# Surrogate-model predictions

With ML-r²SCAN, we obtain for non-crystalline La₀.₅₈Al₀.₂₆Si₀.₁₆O₁.₅₈ (remark: a learned potential made the glass) an estimated electronic gap counting tail states of 4.22 eV.

With ML-HSE06, we obtain for non-crystalline Al₀.₄₅Ge₀.₄₁Sc₀.₁₄OxNy (N/(N+O) = 0.24) (remark: a learned potential made the glass) an estimated electronic gap counting tail states of 3.99 eV.